{"compound": "Ga0.25In0.75As/In0.8125Ga0.1875P0.6875Sb0.3125 heterostructure, (001) orientation, at the in-plane lattice constant of AlSb", "method": "ML-HSE06 with spin–orbit coupling", "remark": "this method failed a lab check", "electron barrier from the first layer into the second [eV]": 0.42}
{"compound": "TiZr15O32", "space_group": "P1", "method": "ML-DFT-r2SCAN", "electronic permittivity": 5.00}